Q: What does ML-r2SCAN give for S8SnV4 [F-43m]?
A: The average linear thermal expansivity at T = 300 K is 10.7 ppm/°C.

Task: estimate the ML-r2SCAN result for IrLi3O3 [P2].
Answer: average linear thermal expansivity at T = 300 K 16.1 ppm/°C

Task: estimate the ML-r²SCAN, quasi-harmonic to first order result for IrLa2Si [Amm2].
Answer: r2SCAN-calculated average linear thermal expansivity at T = 300 K 10.4 ppm/°C

Q: What does ML-r²SCAN, quasi-harmonic to first order give for Ag2Au9Zn4 [P-3m1]?
A: The r2SCAN-calculated average linear thermal expansivity at T = 300 K is 19.3 ppm/°C.

Q: What does ML-r²SCAN, quasi-harmonic to first order give for Mg3Zr3TiZnO12 [R3c]?
A: The r2SCAN-calculated average linear thermal expansivity at T = 300 K is 8.3 ppm/°C.

Q: What does ML-r2SCAN give for Ag6Ba2In4Nb3 [Cmmm]?
A: The average linear thermal expansivity at T = 300 K is 14.7 ppm/°C.

Q: What does ML-r2SCAN give for LaRhSb2 [Cmcm]?
A: The average linear thermal expansivity at T = 300 K is 11.4 ppm/°C.

Task: estimate the ML-r2SCAN result for Ni3Pd [Pm-3m].
Answer: average linear thermal expansivity at T = 300 K 12.5 ppm/°C